ML estimates for known or invented materials (not simulated directly)

[ML-DFT-r2SCAN] B₈Fe₉Mn₃Y₃Zr (space group Cm, monoclinic): Debye temperature θD = 557 K
[ML-DFT-r2SCAN] Ca₂GeZn₃ (space group Pmm2, orthorhombic): Debye temperature θD = 331 K
[ML-r2SCAN+rVV10] Bi₂HgSn (space group P4₂/nmc, tetragonal): Debye temperature θD = 117 K
[ML-DFT-r2SCAN] AuSe₄Te₃Y₈ (space group F-43m, cubic): Debye temperature θD = 264 K
[ML-r2SCAN+rVV10] C9H15NO4 (space group P-1): Debye temperature θD = 367 K
[ML-DFT-r2SCAN] ordered Hf₀.₅Ti₀.₅Pd₂Al (space group P-6m2, hexagonal): Debye temperature θD = 320 K
[ML-DFT-r2SCAN] As₄BeGe₂Mg (space group I-4, tetragonal): Debye temperature θD = 351 K
[ML-DFT-r2SCAN] BNi₆Sr₂Zn (space group R-3m, rhombohedral): Debye temperature θD = 343 K
[ML-DFT-r2SCAN] MnNbRh₆ (space group P4/mmm, tetragonal): Debye temperature θD = 475 K
[ML-DFT-r2SCAN] Fe₄Mn₂RhRu₄Si₄ (space group P4mm, tetragonal): Debye temperature θD = 514 K
[ML-DFT-r2SCAN] AgGa₃Y₄ (space group P4/nmm, tetragonal): Debye temperature θD = 280 K
[ML-DFT-r2SCAN] Mg₆PdSi₆ (space group P6/mmm, hexagonal): Debye temperature θD = 440 K
[ML-DFT-r2SCAN] Ni2ZrO4 (space group P-42m): Debye temperature θD = 501 K
[ML-DFT-r2SCAN] LaN₂U (space group R-3m, rhombohedral): Debye temperature θD = 375 K
[ML-DFT-r2SCAN] Cu₄Rh₃Zr₄ (space group Immm, orthorhombic): Debye temperature θD = 314 K
[ML-DFT-r2SCAN] TbDy14Si10Ni14Ir (space group P1): Debye temperature θD = 313 K
[ML-r2SCAN+U] MnO₅S₂ (space group C2/c, monoclinic): Debye temperature θD = 333 K
[ML-DFT-r2SCAN] MoNiPt₆ (space group C2/m, monoclinic): Debye temperature θD = 312 K
[ML-DFT-r2SCAN] LaRhPdSnAs (space group P4/nmm): Debye temperature θD = 247 K
[ML-DFT-r2SCAN] C₃Cr₆Ge₄Mn₂Sc₂ (space group Pmmm, orthorhombic): Debye temperature θD = 528 K
[ML-DFT-r2SCAN] BaAl4Cu9Ag9 (space group P-3m1): Debye temperature θD = 255 K
[ML-DFT-r2SCAN] CuGe₁₂Ru₂Sr₆ (space group C2/m, monoclinic): Debye temperature θD = 284 K
[ML-DFT-r2SCAN] BCo₃Ga₂PtSr (space group P4/mmm, tetragonal): Debye temperature θD = 370 K
[ML-DFT-r2SCAN] AlNb₆Ni (space group Pm-3, cubic): Debye temperature θD = 402 K